Surrogate-model predictions

At the ML-r2SCAN level, Te interstitial, q = 0 in diamond shows a migration enthalpy of 6.05 eV.